Estimates, from a fitted model

Columns: ML-estimated low-frequency dielectric constant; ML-estimated highest phonon frequency [cm^-1]; ML-estimated volume per atom V₀ [Å³]
magnesium zinc oxide Mg0.6Zn0.4O, 13 590 9.6
Bi0.75B0.25ScO3, 37 1000 12.8
calcium titanium lead sulfide CaTi2PbS6, 58 420 21
zinc cobalt oxide Zn0.35Co2.65O4, 11 680 9.3
lead tin titanium oxide PbSn0.58Ti0.42O3, 742 700 13.2
Hg3CaK4SbAs3, 16 210 30
barium vanadium sulfide BaV2S6, 13 490 23
P-1 HgCaAs2O7, 10 940 13.6
scandium gallium nitride Sc0.8Ga0.2N, 38 670 11.1
sodium magnesium silicide Na2MgSi, 20 310 24
GaCsC2O6, 6.4 1500 13.7
Ca2Ge2MgO7, 13 840 13.6
Ru0.3Br0.7S1.95, 6.8 530 25
SrAs2O6, 9 750 12.4
P-1 Ho2ZnGe4O12, 10 910 12.9
Tl0.15Ba1.85EuNbLa0.018S6.036, 23 410 25
P2.98As0.02Pb3BiO12, 29 1100 14.4
CrO6Tm2, 13 890 12.3
gallium iron oxide Ga1.89Fe0.11O3, 12 770 10.6
cadmium tantalum oxide CdTa2O6, 36 890 12.1
barium neodymium tantalum oxide Ba3NdTa3O12, 32 850 14.6
CsGeBO4, 6.4 1100 14.7
MgAgAsO4, 9 880 12.6
potassium calcium vanadium oxide K2CaV4O12, 9 1000 16.5